Surrogate-model predictions for possibly hypothetical materials.

Q: What does ML-r²SCANh give for Ba3V2O8 in R3 (remark: without LO-TO splitting)?
A: The top optical phonon is 900 cm⁻¹.

Q: What does ML-r²SCAN with HSE06's shift give for amorphous Zr70La25Si5 oxynitride with 62% N (remark: a learned potential made the glass; this method failed a lab check)?
A: The estimated Tauc gap is 2.9 eV.

Task: estimate the ML-DFT-r2SCAN result for orthorhombic lanthanum cuprate in Pbam, No. 55 (remark: without LO-TO splitting).
Answer: top optical phonon 564 cm⁻¹

Q: What does ML-DFT-r2SCAN give for Ti4MoIn3 in P4/mmm?
A: The resistivity at 300 K is 57 μΩ cm.